Estimates, from a fitted model

For each compound: ML-estimated fundamental band gap [eV]; ML-estimated melting point [kelvins]; ML-estimated Debye temperature θ_D [K]; ML-estimated formation enthalpy [eV/atom]
CrN0.9P0.1 0.41, 1900, 720, -0.70
Pt0.98Fe0.02O 1.0, 1500, 270, -0.43
Pr3MoO6Cl3 3.0, 1600, 330, -3.03
RbSrP0.8As0.2O4 6.4, 1600, 360, -2.88
FeSb1.6Tm0.4Te 0.12, 1300, 240, -0.42
Hg3O2F2 2.7, 810, 150, -0.94
MgAl2Se4 3.5, 1400, 270, -1.24
N4.8Mn0.2GaO5 3.5, 520, 250, -0.44
SrGeCu2IrS6 1.9, 1300, 280, -0.81
RbCd4Al5Se12 2.6, 1300, 200, -0.99
Rb3Nb3S10 1.4, 1100, 210, -1.18
KAg4Se3 0.9, 1000, 160, -0.40
GdSbS3 1.5, 1300, 240, -1.29
CaPd3O3.99N0.01 0.24, 1700, 400, -1.33
Rb4TeSeCl12 2.5, 830, 170, -1.33
InB3N4 3.9, 1600, 780, -0.75